Machine-learning estimates, not calculations

According to ML-estimated r²SCAN+rVV10, a film of cubic scandium monosulfide (100) on bcc molybdenum(111) has a work of interfacial separation of 2.51 J/m².

According to ML-estimated r²SCAN+rVV10, the antimony(0001)/thorium dioxide (111) interface (remark: this method failed a lab check: a work of adhesion's change between two substrates) has a work of separation (WoS) of 0.32 J/m².

According to ML-estimated r²SCAN+rVV10, Cr(110) on CaTiO3(001) (orthorhombic perovskite structure) (remark: this method failed a lab check: a work of adhesion's change between two substrates) has a work of separation (WoS) of 1.96 J/m².

According to ML-estimated r²SCAN+rVV10, a film of hexagonal molybdenum disulfide (0001) on orthorhombic zinc germanium nitride (010) has a work of interfacial separation of 0.37 J/m².

At the ML-estimated r²SCAN+rVV10 level, a film of hexagonal rhenium(0001) on rhombohedral bismuth telluride (0001) (remark: this method failed a lab check: work of separation) shows a work of interfacial separation of 1.63 J/m².

According to ML-estimated r²SCAN+rVV10, a film of hexagonal titanium(101̄1) on cubic Pd₃Sn(110) has a work of interfacial separation of 4.53 J/m².

According to ML-estimated r²SCAN+rVV10, a film of fcc cobalt(100) on orthorhombic antiperovskite Ba₃GeO(010) (remark: this method failed a lab check: work of separation) has a work of interfacial separation of 0.91 J/m².

According to ML-estimated r²SCAN+rVV10, a film of C15 ScNi₂(110) on Chevrel-phase Mo₃Te₄(101̄1) has a work of interfacial separation of 2.34 J/m².

At the ML-estimated r²SCAN+rVV10 level, Fm-3m PmPo(100) on C2221 Y3TaO7(010) (remark: this method failed a lab check: work of separation) shows a work of interfacial separation of 1.02 J/m².

According to ML-estimated r²SCAN+rVV10, a film of cubic scandium trialuminide (111) on Heusler Co₂MnSn(111) has a work of interfacial separation of 3.88 J/m².

At the ML-estimated r²SCAN+rVV10 level, a film of cubic Cu₃Au(100) on cubic YIr₂(110) shows a work of interfacial separation of 3.58 J/m².

According to ML-estimated r²SCAN+rVV10, a film of orthorhombic Hf₃AlN(001) on orthorhombic strontium hafnate (001) (remark: this method failed a lab check: work of separation) has a work of interfacial separation of 2.14 J/m².

According to ML-estimated r²SCAN+rVV10, the CuZn(110)/zirconium carbide (110) interface (remark: this method has passed no lab check, and failed one on pairs that react) has a work of separation (WoS) of 3.25 J/m².

At the ML-estimated r²SCAN+rVV10 level, a film of hexagonal rhenium(0001) on hexagonal palladium silicide (101̄0) shows a work of interfacial separation of 3.86 J/m².

At the ML-estimated r²SCAN+rVV10 level, Im-3m K(100) on Fm-3m MgSe(100) (remark: this method failed a lab check: work of separation) shows a work of interfacial separation of 0.43 J/m².

At the ML-estimated r²SCAN+rVV10 level, a film of bcc tantalum(110) on rhombohedral RbSmSe₂(0001) (remark: this method failed a lab check: work of separation) shows a work of interfacial separation of 0.33 J/m².

According to ML-estimated r²SCAN+rVV10, a film of fergusonite praseodymium niobate (221̄) on rhombohedral cadmium chloride (0001) has a work of interfacial separation of 0.44 J/m².

According to ML-estimated r²SCAN+rVV10, C2/c Li3TaO4(001) on Fm-3m LiBr(100) has a work of interfacial separation of 0.43 J/m².

At the ML-estimated r²SCAN+rVV10 level, a film of orthorhombic Na₂PtO₂(010) on cubic indium antimonide (110) shows a work of interfacial separation of 0.54 J/m².

According to ML-estimated r²SCAN+rVV10, P21/c ZnAs2(100) on R-3m NaInSe2(01-12) has a work of interfacial separation of 0.51 J/m².

According to ML-estimated r²SCAN+rVV10, a film of tantalum nitride (101̄0) [P6̄2m] on L21 Co₂FeAl(111) has a work of interfacial separation of 3.95 J/m².

At the ML-estimated r²SCAN+rVV10 level, a film of cubic ZrRh₃(100) on hexagonal SrPd₅(0001) shows a work of interfacial separation of 4.43 J/m².

At the ML-estimated r²SCAN+rVV10 level, Pnna BiTaO4(010) on P63/mmc LiNbO2(0001) shows a work of interfacial separation of 1.41 J/m².

At the ML-estimated r²SCAN+rVV10 level, a film of fcc aluminum(111) on tetragonal barium peroxide (001) (remark: this method failed a lab check: work of separation) shows a work of interfacial separation of 3.29 J/m².